Machine-learning estimates, not calculations

1. yttrium aluminum oxide (Y3Al5O12) [Ia-3d, cubic], interstitial sulfur (S_{i}) diffusion, garnet, q=0: estimated r2SCAN meta-GGA migration barrier 0.85 eV
2. hafnium oxide (HfO2) [P21/c, monoclinic], interstitial arsenic (As_{i}) diffusion, monoclinic, q=+5: ML-r2SCAN meta-GGA migration barrier 2.87 eV
3. C [Fd-3m], Sn on C's site next to Zn on C's site: ML-predicted HSE06 hybrid DFT (remark: shallow levels aren't counted) (2-/-) CTL above the VBM 4.85 eV
4. tetragonal SnO, tin-site cadmium neighboring tin-site sodium: ML-estimated HSE06 hybrid DFT binding energy for E_F at midgap (positive = bound) 0.09 eV